Machine-learning estimates, not calculations

formula	symmetry	system	method	result
4H-SiC	-	Bi_Si-Ga_Si	ML-HSE06 hybrid DFT	binding energy Eb (neutral defects, energy cost of separating the pair) 2.85 eV
zinc-blende SiGe	-	Be_i-O_i, modeled as an ordered alloy	ML-predicted HSE06 hybrid DFT	binding energy Eb (Be_i (q = 0) + O_i (q = 0) ⇌ (Be_i-O_i) (q = 0), energy cost of separating the pair) 0.57 eV
sapphire (Al2O3)	-	Li_Al-Y_Al	ML-HSE06 hybrid DFT	binding energy Eb (Li_Al (q = +1) + Y_Al (q = 0) ⇌ (Li_Al-Y_Al) (q = +1), energy cost of separating the pair) 0.77 eV
ferroelectric orthorhombic HfO2	-	Ta_Hf-W_Hf	surrogate HSE06 hybrid DFT	binding energy Eb (neutral defects, energy cost of separating the pair) 0.24 eV
monoclinic ZrO2	-	S_O-Si_Zr	ML-estimated HSE06 hybrid DFT	binding energy Eb (S_O (q = +2) + Si_Zr (q = 0) ⇌ (S_O-Si_Zr) (q = +2), energy cost of separating the pair) 1.89 eV
GaAs	-	Sn_Ga-Y_Ga	surrogate HSE06 hybrid DFT	binding energy Eb (Sn_Ga (q = +1) + Y_Ga (q = 0) ⇌ (Sn_Ga-Y_Ga) (q = +1), energy cost of separating the pair) -0.01 eV
h-BN	P63/mmc, no. 194	As_B-Y_B	ML-HSE06 hybrid DFT	binding energy Eb (neutral defects, energy cost of separating the pair) 0.46 eV
monoclinic ZnGaInO4	P2/m, no. 10	Ba_Ga-Te_O, modeled as an ordered alloy	ML-estimated HSE06 hybrid DFT	binding energy Eb (Ba_Ga (q = -1) + Te_O (q = +2) ⇌ (Ba_Ga-Te_O) (q = +1), energy cost of separating the pair) 1.72 eV
AlN	-	Mn_Al-Zr_Al	estimated HSE06 hybrid DFT	binding energy Eb (Mn_Al (q = +2) + Zr_Al (q = +1) ⇌ (Mn_Al-Zr_Al) (q = +3), energy cost of separating the pair) -1.02 eV
α-SnO	P4/nmm	interstitial Co next to interstitial N	ML-HSE06 hybrid DFT	binding energy Eb (p-type limit, EF = Ev, energy cost of separating the pair) 0.57 eV
GaN	-	Si_N-Zn_Ga	ML-predicted HSE06 hybrid DFT	binding energy Eb (Si_N (q = +3) + Zn_Ga (q = -1) ⇌ (Si_N-Zn_Ga) (q = +2), energy cost of separating the pair) 2.67 eV
beta-Si3N4	P63/m	C on Si's site next to Sn on Si's site	ML-HSE06 hybrid DFT	binding energy Eb (n-type limit, EF = Ec, energy cost of separating the pair) -0.78 eV
bixbyite In2O3	Ia-3, no. 206	As_O-Zr_In	surrogate HSE06 hybrid DFT	binding energy Eb (As_O (q = +3) + Zr_In (q = +1) ⇌ (As_O-Zr_In) (q = +4), energy cost of separating the pair) -1.03 eV
GaP	-	Li_Ga-N_P	surrogate HSE06 hybrid DFT	binding energy Eb (EF = Ev + Eg/2, energy cost of separating the pair) 0.59 eV
monoclinic ZrHfO4	Pc, no. 7	La_Hf-Si_Zr, modeled as an ordered alloy	ML-estimated HSE06 hybrid DFT	binding energy Eb (neutral defects, energy cost of separating the pair) 0.99 eV
rutile GeO2	P42/mnm, no. 136	Zn_Ge-Zr_Ge	ML-estimated HSE06 hybrid DFT	binding energy Eb (Zn_Ge (q = +1) + Zr_Ge (q = 0) ⇌ (Zn_Ge-Zr_Ge) (q = +1), energy cost of separating the pair) 0.23 eV
hafnon (HfSiO4)	-	Mg_Si-N_i	ML-HSE06 hybrid DFT	binding energy Eb (Mg_Si (q = -2) + N_i (q = 0) ⇌ (Mg_Si-N_i) (q = -2), energy cost of separating the pair) 0.52 eV
cubic diamond (C)	-	N_C-Li_i	ML-estimated HSE06 hybrid DFT	binding energy Eb (neutral defects, energy cost of separating the pair) 3.65 eV
C-type Y2O3	-	Ti_Y-N_i	ML-HSE06 hybrid DFT	binding energy Eb (EF = Ev + Eg/2, energy cost of separating the pair) 1.19 eV
2H-MoS2	P63/mmc, no. 194	In_Mo-Nb_Mo	ML-estimated HSE06 hybrid DFT	binding energy Eb (In_Mo (q = -1) + Nb_Mo (q = -1) ⇌ (In_Mo-Nb_Mo) (q = -2), energy cost of separating the pair) -0.49 eV
monoclinic Ga2O3	-	Ca_Ga-Sn_Ga	ML-estimated HSE06 hybrid DFT	binding energy Eb (Ca_Ga (q = -1) + Sn_Ga (q = +1) ⇌ (Ca_Ga-Sn_Ga) (q = 0), energy cost of separating the pair) 0.42 eV
antiferrodistortive TiSrO3	-	Na_Sr-Re_Sr	ML-predicted HSE06 hybrid DFT	binding energy Eb (Na_Sr (q = -1) + Re_Sr (q = +1) ⇌ (Na_Sr-Re_Sr) (q = 0), energy cost of separating the pair) -0.02 eV
Si	-	As_Si-B_Si	estimated HSE06 hybrid DFT	binding energy Eb (neutral defects, energy cost of separating the pair) 1.51 eV
GaSb	-	Ga_Sb-Mg_Ga	estimated HSE06 hybrid DFT	binding energy Eb (Ga_Sb (q = -1) + Mg_Ga (q = -1) ⇌ (Ga_Sb-Mg_Ga) (q = -2), energy cost of separating the pair) -0.09 eV